Estimated by a model fitted to DFT

1. P63/mmc Co(10-11) on Fm-3m PbSe(110): surrogate r²SCAN+rVV10 (remark: this method failed a lab check: work of separation) work of separation 1.6 J/m²
2. SrPd₅(0001) on top of boron subarsenide (0001): surrogate r²SCAN+rVV10 (remark: this method failed a lab check: work of separation) work of separation 3.8 J/m²
3. P212121 BaGeO3(001) on P21/c SrNb2O6(101): surrogate r²SCAN+rVV10 work of separation 0.8 J/m²
4. CoSn(101̄0) on top of Sr₂Nb₅O₉(001): surrogate r²SCAN+rVV10 work of separation 1.5 J/m²
5. titanium monosilicide (001) on top of YGe(001): surrogate r²SCAN+rVV10 work of separation 1.8 J/m²
6. 6H silicon carbide (0001)A on top of calcium chromate (110): surrogate r²SCAN+rVV10 work of separation 2.5 J/m²
7. thorium monoselenide (100) on top of V₃Ge(100): surrogate r²SCAN+rVV10 work of separation 2.1 J/m²
8. Ta₂AlC(0001) on top of YCu₅(112̄1): surrogate r²SCAN+rVV10 work of separation 4.1 J/m²
9. BaAgP(101̄0) on top of gallium selenide (0001) [P6₃/mmc]: surrogate r²SCAN+rVV10 work of separation 0.3 J/m²
10. ditungsten carbide (111) on top of thulium(0001): surrogate r²SCAN+rVV10 work of separation 4 J/m²
11. HfRu(110) on top of zinc telluride (110): surrogate r²SCAN+rVV10 (remark: this method failed a lab check: work of separation) work of separation 1.7 J/m²
12. Pbcn V2C(111) on Immm V3B4(001): surrogate r²SCAN+rVV10 work of separation 5 J/m²